These calculated values have been blurred a little, so none is exact

Calculations on a Cu interstitial beside C on the O site in α-quartz SiO2 with approximate HSE06 yield an association energy for C_O(0) + Cu_i(+1) → C_O–Cu_i(+1) of 0.74 eV.

With approximate HSE06, we obtain for the nearest-neighbour configuration of the P-on-Ge substitution and an empty Si lattice site in SiGe, ordered as zinc blende (the real alloy is random) a binding energy (positive if they attract) (P_Ge(+1) + v_Si(0) → P_Ge–v_Si(+1)) of 0.84 eV.

Calculations on substitutional Ge on the Al site and C substituting for O side by side in α-Al2O3 with approximate HSE06 (remark: C_O–Ge_Al(+3) has rearranged away from the named sites) yield an association energy for C_O(+2) + Ge_Al(+1) → C_O–Ge_Al(+3) of 0.18 eV.

Calculations on Ca on Hf's site next to interstitial F in monoclinic HfO2 with approximate HSE06 (remark: Ca_Hf–F_i(-1) can rearrange into a lower defect; the host may rearrange around Ca_Hf–F_i(-1); Ca_Hf–F_i can rearrange into a lower defect; the host may rearrange around Ca_Hf(0); the host may rearrange around F_i(0); F_i can rearrange into a lower defect) yield a binding energy (positive if they attract) (between neutral defects) of 0.72 eV.

With approximate HSE06, we obtain for a vacant Zr site paired with F substituting for O at nearest-neighbour distance in Hf0.5Zr0.5O2 in hafnia's polar orthorhombic form, with Hf and Zr in alternate (001) planes (remark: the host may rearrange around F_O–v_Zr(0); F_O–v_Zr can rearrange into a lower defect; the host may rearrange around v_Zr(-1); v_Zr can rearrange into a lower defect) a binding energy (positive if they attract) (F_O(+1) + v_Zr(-1) → F_O–v_Zr(0)) of 0.69 eV.

With approximate HSE06, we obtain for Al on Y's site next to a vacancy of O in cubic Y2O3 (Ia-3) a binding energy for E_F pinned at the host's own trapped hole's level of 0.28 eV.

With approximate HSE06, we obtain for C on B's site next to C on B's site in BN (F-43m) a neutral binding energy of 2.3 eV.

With approximate HSE06, we obtain for a nearest-neighbor pair of a vacant fluorine site and substitutional sodium on the calcium sublattice in fluorite CaF2 a E_B (neutral) of 7.67 eV.

Calculations on one Sn atom in place of a host C atom with Sn at a site normally held by C as its nearest neighbour in C (Fd-3m) with approximate HSE06 (remark: Sn_C–Sn_C(+2) may not be converged) yield a binding energy (positive if they attract) (Fermi level at the valence band's top) of -1.23 eV.

With approximate HSE06, we obtain for Ge on In's site next to Sn on In's site in bixbyite In2O3 a pair binding energy for a Fermi level at mid-gap of -0.42 eV.

Calculations on the Be_In-Mg_In pair in zinc-blende InP with approximate HSE06 yield a binding energy (positive if they attract) (between neutral defects) of 0.27 eV.

With approximate HSE06, we obtain for Cl on O's site next to interstitial H in β-Ga2O3 a binding energy of the +2 complex of -0.14 eV.

With approximate HSE06, we obtain for the Hf_Si substitutional defect with B occupying one Si site as its nearest neighbour in β-Si3N4 a binding energy (Fermi level at the valence band's top) of 0.15 eV.

Calculations on a complex of a vacancy on the O sublattice and one Al atom in place of a host Ti atom at nearest-neighbour separation in tetragonal SrTiO3 with approximate HSE06 (remark: sensitive to the host's soft mode; the perfect host can distort, which the reference lacks) yield a binding energy for Al_Ti(0) + v_O(+2) → Al_Ti–v_O(+2) of 0.12 eV.

Calculations on a nearest-neighbor pair of a N atom occupying an O site and substitutional Li on the Zn sublattice in wurtzite ZnO with approximate HSE06 (remark: Li_Zn probably holds its hole too weakly here) yield a binding energy for E_F pinned at mid-gap of 0.17 eV.

Calculations on Li occupying one Ga site and a single C atom replacing N side by side in wurtzite GaN (P63mc) with approximate HSE06 (remark: C_N–Li_Ga can rearrange into a lower defect) yield a pair binding energy (C_N(+1) + Li_Ga(0) → C_N–Li_Ga(+1)) of 2.82 eV.

Calculations on the nearest-neighbour configuration of a single Si atom replacing As and C at a site normally held by As in zinc-blende GaAs with approximate HSE06 yield a binding energy (positive if they attract) (between neutral defects) of -0.32 eV.

Calculations on Au on the Si site next to substitutional C on the Si sublattice in diamond cubic Si with approximate HSE06 yield a reaction energy gain for Au_Si(0) + C_Si(0) → Au_Si–C_Si(0) of 0.83 eV.

With approximate HSE06, we obtain for the Al_Zr-Si_Zr pair in monoclinic ZrO2 a binding energy (positive if they attract) (between neutral defects) of 0.6 eV.

Calculations on N on the S sublattice directly beside C on the S sublattice in 2H-MoS2 (P63/mmc) with approximate HSE06 yield a Fermi-level-dependent binding energy at mid-gap of 1.17 eV.

With approximate HSE06, we obtain for a single P atom replacing Si and a single F atom replacing C on neighbouring sites in 4H-SiC a binding energy (positive if they attract) (between neutral defects) of 1.75 eV.

Calculations on the nearest-neighbour configuration of Re occupying one W site and the Cl_Se substitutional defect in 2H-WSe2 with approximate HSE06 (remark: the donor level of Re_W is probably too deep) yield a binding energy at E_F = mid-gap of -0.13 eV.

With approximate HSE06, we obtain for a hafnium atom occupying an aluminum site next to a vacancy on the nitrogen site in wurtzite AlN a complex binding energy for total charge +3 of -0.83 eV.

With approximate HSE06, we obtain for the O-on-P substitution paired with H at an interstitial site at nearest-neighbour distance in zinc-blende GaP a binding energy for E_F pinned at mid-gap of 1.64 eV.